## Y3Mg7Ge3B48C2 (space group P-62m)
ML-r²SCAN results
ρ_calc: 3.25 g/cc